compound, space group, functional, interband ε2 (1 eV)
ScNaRh, "Cmcm, no. 63", ML-r2SCAN, 24
CrAl7, "Fm-3m, no. 225", ML-r2SCAN, 69
CuAuAl, Ima2, ML-r2SCAN, 42
CaAl, "Pm-3m, no. 221", ML-r2SCAN, 8
CaRh2Al2, "P4/nmm, no. 129", ML-r2SCAN, 42
AsCuZnSi2, I-4m2, ML-r2SCAN, 10
Y4SiNi2Ge7Os6, "Pmmn, no. 59", ML-r2SCAN, 26
Ca2YAg9, "R-3m, no. 166", ML-r2SCAN, 33
LiNi2As, "P1, no. 1", ML-r2SCAN, 30
BaHf3Bi4, "P2/m, no. 10", ML-r2SCAN, 19
ZnLaPd2As2, "P-3m1, no. 164", ML-r2SCAN, 17
Sr2In4Si3Al, "I-43d, no. 220", ML-r2SCAN, 27
MoAs4In, "F-43m, no. 216", ML-r2SCAN, 15
Sc2Ta6In, P-6, ML-r2SCAN, 47
CaCuSb2, "P4/nmm, no. 129", ML-r²SCAN+rVV10, 19
Ba3Ni2Sn7, Cmmm, ML-r2SCAN, 31